The numbers that follow are not calculations or measurements: all are machine-learned estimates of what the specified method would give. Some random noise has been added.

The surrogate r2SCAN+rVV10 value of the work of separation after relaxation for Cd(0001) bonded to HfC(001) (rock salt structure) with an amount of H equivalent to 0.60 ML in between (remark: this method has passed no lab check, and failed one on pairs that react) is about 0.9 J/m2.
System: the Pt(001)/ZrSiO₄(100) (zircon structure) interface with Al at 12.0 atoms per nm² (remark: this method failed a lab check: a work of adhesion's change between two substrates); functional: surrogate r2SCAN+rVV10; work of separation (relaxed separated slabs minus the joined interface, per unit area, with the impurity on its preferred side): 2.00 J/m2.
As for a complex of a Cr interstitial and a Ti interstitial in Ge (germanium), the complex binding energy (neutral defects, positive = bound) with surrogate HSE06 comes out at 2.1 eV.
Within the surrogate r2SCAN approximation, the segregation energy for an interface between amorphous B₀.₉Hf₀.₁O₁.₅₅ and Si(100) containing Al at an interstitial site (remark: an idealized interface; a learned potential made the glass) takes the value -1.6 eV.
In the case of Cu(001) deposited over 0.80 ML of H on TiSi-terminated Ti₅Si₃(0001) (Mn5Si3 structure) (remark: not checked against measurements), the work of adhesion (energy per area to part the interface into relaxed surfaces, leaving the impurity where the energy is lower) from surrogate r2SCAN is 1.75 J/m2.
Within surrogate r2SCAN, the interfacial segregation energy (energy at the preferred interface site, taking the semiconductor interior as zero) for interstitial Fe at the buried interface of Ni₃Ge (Cu3Au type)-covered Si(110) (remark: an idealized interface) comes to about -2.39 eV.
The interfacial work of separation (both surfaces relaxed, impurity retained by the one that binds it more strongly) obtained with surrogate r2SCAN for Pt(111) on La₂O₃(0001) (A-type sesquioxide structure) with H at a dose of 2.1e14 cm^-2 between them (remark: not checked against measurements) is 0.9 J/m2.
What does surrogate HSE06 give for the E$_b$ (neutral defects, > 0 is attractive) of the barium-cobalt pair (Ba$_\text{Si}$–Co$_\text{Ge}$) in zinc blende SiGe (F$\bar{4}$3m, cubic, ordered alloy)? about 1.6 eV.
The surrogate r2SCAN number for the interfacial segregation energy of N at a site normally held by Si at the plane of contact between SrSi (relaxed from COD 1538529) and SiGe(110) (remark: an idealized interface) is -2.5 eV.
The surrogate HSE06 value of the binding energy E_b for neutral defects (energy released on pairing) for an O–Zn defect pair (O_As–Znᵢ) in zinc blende boron monoarsenide is 3.5 eV.
The surrogate HSE06 prediction for the association energy (positive = bound) for neutral pair from neutral constituents of a Bi–Nb defect pair (Bi_N–Nbᵢ) in wurtzite aluminum nitride is about 1.5 eV.
In the case of the Ta(110)/HfO₂(1̄11) (baddeleyite structure) stack with Cl at a dose of 9.2e14 cm^-2 between the layers (remark: not checked against measurements), the work of separation from surrogate r2SCAN is 0.2 J/m2.
Checked the surrogate HSE06 pairing energy (neutral pair from neutral constituents, > 0 is attractive) for a substitutional carbon dopant paired with a vanadium interstitial defect in diamond cubic Si (Fd3̄m) and got about 0.2 eV.
The surrogate HSE06 result for the association energy (positive = bound) for neutral defects of a substitutional Cr atom paired with a substitutional S atom in Si is 2.6 eV.
